Surrogate-model predictions

We ran surrogate r²SCAN+rVV10 on the tetragonal Mn₂Au(110)/orthorhombic Ru₅Si₃(100) interface and found that its work of separation (WoS) is 3.52 J m-2.